Sn$_2$Al$_2$SrB$_4$O$_{12}$ (11$\bar{2}$0) surface [P3m1, no. 156] by ML-r2SCAN -> E$_{surf}$ 1.03 J m-2
Mn$_3$Li$_2$SiO$_6$ [P31m, no. 157], silicon diffusion via vacancies, ion charge: 2, path: the easiest by ML-HSE06 on a learned potential's paths -> E$_{mig}$ 2.08 eV
Pnma NiSi(111) on I-4 ZnGa2S4(100) by ML-r²SCAN+rVV10 with HSE06 band edges (remark: this method failed a lab check) -> Schottky barrier height for electrons 1.83 eV
Al$_2$HgCu$_2$Te$_5$ [C222$_1$, no. 20] by ML-r²SCAN+rVV10 (remark: without LO-TO splitting) -> highest-frequency Γ mode without LO–TO splitting 341 cm^-1
amorphous Ti56Nb27Zr12Sc5 oxide by ML-r²SCAN with HSE06's shift (remark: a learned potential made the glass; this method failed a lab check) -> estimated optical band gap (Tauc) 4.11 eV
Li$_2$KB$_3$C$_3$ [P$\bar{1}$, no. 2] by ML-HSE06 -> estimated electronic band gap 1.02 eV
amorphous In71Sn29 oxide by ML-r²SCAN+rVV10 (remark: a learned potential made the glass) -> elastic modulus 113 GPa
Cr$_3$Si/SiGe(001) Schottky junction by ML-r²SCAN with HSE06 band edges (remark: this method failed a lab check) -> Schottky barrier height for electrons 0.68 eV
BiZnCs (10$\bar{1}$3) surface [P6$_3$/mmc, no. 194] by ML-r²SCAN+rVV10 -> E$_{vac}$ − E$_{VBM}$ 3.00 eV
Mo$_3$Tl on top of a-ZrO$_2$ by ML-r2SCAN (remark: a learned potential made the glass) -> work of separation W$_{sep}$ without relaxation 1.02 J m-2
Rh [Fm-3m], dilute Mo solute by ML-r2SCAN -> dissolution energy from the elemental solute -1.04 eV
C$_{12}$H$_{14}$ZnF$_2$Br$_2$O$_8$ [C2/m, no. 12] by ML-r²SCAN+rVV10 -> B$_0$ 16.8 GPa
ErSi/AlN(10$\bar{1}$0) Schottky junction by ML-r²SCAN with HSE06 band edges (remark: this method failed a lab check; 4f levels left out) -> Schottky barrier height for electrons 2.46 eV
AgAsS$_3$ (301) surface [Pnma, no. 62] by ML-r²SCAN+rVV10 -> E$_{surf}$ 0.27 J m-2
amorphous Si51B42Mo7 oxide by ML-r2SCAN (remark: a learned potential made the glass) -> ε$_s$ 4.01
TiSi$_2$Sn$_3$Ge$_2$O$_{16}$ [P2, no. 3] by ML-r2SCAN -> average electron effective mass 0.96 mₑ
Cu(100) [Fm$\bar{3}$m]/InSe(0001) [R3m] interface by ML-r²SCAN+rVV10 (remark: this method failed a lab check) -> ideal work of separation (W$_{sep}$) 0.81 J m-2
Zn$_{11}$AgSr [C2/m, no. 12] by ML-r2SCAN -> unscreened plasma frequency 5.86 eV
Se-Te-Ge-P glass (7 at.% Te, 4 at.% Ge and 2 at.% P, balance Se) by ML-r²SCAN+rVV10 (remark: a learned potential made the glass) -> density 4.29 g/cm3
AlScBa$_2$S$_5$ [R3, no. 146], calculated at 300 K by ML-r2SCAN -> isotopically pure κ$_{ph}$ 1.86 W m⁻¹ K⁻¹
Cu3Ga [Cmcm], Cu and Ga on each other's sites, charge: 0 by ML-r2SCAN -> ΔE for site exchange of a nearby atom pair 0.33 eV
La4TiN2 [P-3] by ML-r2SCAN -> E$_f$ -0.90 eV per atom
ScIr2 on GaN(10-10) by ML-r²SCAN with HSE06 band edges (remark: this method failed a lab check) -> Schottky barrier height for electrons 1.29 eV
TiRbCsO$_3$ [C2/m, no. 12] by ML-PBE0 (remark: without LO-TO splitting) -> highest-frequency Γ mode without LO–TO splitting 834 cm^-1